ML estimates (not calculations).

According to ML-r²SCAN shifted to the HSE06 gap, orthorhombic Ca2 N4 Rb1 Tc1 [Pnnm, no. 58] has an onset of direct absorption at 1 per μm of 3.2 eV.

According to ML-DFT (r2SCAN), Sc2RhSnC [Cmmm] has a permittivity at 633 nm (ε1) of 3.

According to ML-DFT (r2SCAN), trigonal Ag1 S4 V2 [P3m1, no. 156] has a vibrational free energy (200 K) of 28 meV/atom.

At the ML-DFT (r2SCAN) level, tetragonal N2 O3 Os5 Rb2 [I4/mmm, no. 139] shows a states at Fermi level of 0.39 per eV per atom.

At the ML-DFT (r2SCAN) level, trigonal Ge2 In1 Mg1 Y1 [P3m1, no. 156] shows an interband ε2 (1 eV) of 12.

At the ML-DFT (r2SCAN) level, monoclinic Ge1 Ni5 [C2/m, no. 12] shows a spin polarisation of current of 46 %.

According to ML-r²SCAN with HSE06 band edges, Si (110) with an YB₂ overlayer, with Sb segregated at the interface (remark: this method failed a lab check) has a hole barrier of 0.7 eV.

At the ML-r²SCAN shifted to the HSE06 gap level, monoclinic hafnium molybdate [C2/c, no. 15] shows a refractive index at 589 nm of 2.2.

According to ML-r²SCAN+rVV10, triclinic Ag1 Si1 Te1 [P1̄, no. 2] has an interband ε2 (5 eV) of 10.

At the ML-r²SCAN+rVV10 shifted to the HSE06 gap level, triclinic As4 O7 S1 [P1̄, no. 2] shows a direct absorption at 589 nm of 0 per μm.

According to ML-DFT (r2SCAN), the point defect V_Ni[0] in hexagonal B1 Ni2 Si1 Th2 [P6₃/mmc, no. 194] (Ni-rich conditions) has a change of net moment of 0.0 μB.

At the ML-DFT (r2SCAN) level, tetragonal B2 Ca2 Sn1 Te7 [P4̄2₁m, no. 113] shows a hole mass (along c) of 1.4 m_e.

According to ML-r²SCAN+U shifted to the HSE06 gap, tetragonal Ca3 Fe2 O6 [I4/mmm, no. 139] has a refractive index at 589 nm (along c) of 2.1.

According to ML-r²SCAN+U, triclinic Al1 Ba2 Fe2 Mn3 O29 P7 [P1, no. 1] has a bulk over shear modulus of 1.9.

According to ML-r²SCAN with HSE06 band edges, interstitial S in HgZnS2 [Pna21] (in the growth that favours it most) (remark: further charges may be stable) has a formation energy with Fermi level at valence band top (charge +2) of 0.6 eV.

At the ML-r²SCAN shifted to the HSE06 gap level, rhombohedral Al3 Ir1 O6 [R3, no. 146] shows an onset of direct absorption at 1 per μm of 4.5 eV.